Estimates, from a fitted model

Columns: ML-estimated forbidden gap [electron-volts]; ML-estimated thermal conductivity λ [W/mK]; ML-estimated Vickers hardness H_V [gigapascals]
CuI1.8Re0.2O6 is 2.3 1.48 3.02
ZnIn2Se2.94Te1.06 (I-42m) is 1.7 1.98 1.83
KInTe3O8 is 4.0 1.34 2.99
Rb2Hg3I8 is 2.5 0.290 0.409
KTaC2Se2O11 is 4.2 1.68 3.35
InN0.9As0.1 is 0.69 26.8 7.4
C26H16S1.4Se0.6 is 1.9 3.99 2.06
SrAgH0.04SF0.96 is 2.6 1.27 1.74